ML estimates (not simulated directly)

crystal  space group  method  cv at 298 K [kJ/(kg K)]
Sr₃GaSb₃  Pnma, orthorhombic  ML-r2SCAN+rVV10  0.244